Values estimated by a neural network for materials that may not exist (not first-principles results)

compound, space group, case, functional, remark, result
tetragonal Cs₂CaMgBi₂, "P4̄m2, No. 115", -, ML-HSE06 hybrid DFT, -, predicted band gap 1.22 eV
trigonal K₂Al₂Sb₂O₉, "P3̄c1, No. 165", -, ML-r2SCAN meta-GGA, -, hole mass 4.5 m_e
hexagonal Er₃Pd₂NiIn₃, "P6̄2m, No. 189", -, ML-r2SCAN meta-GGA, 4f levels left out, predicted band gap 0.00 eV
Tl2HgSnSe4, I-42m, (211) surface, ML-r2SCAN meta-GGA, -, surface energy 0.23 J/m2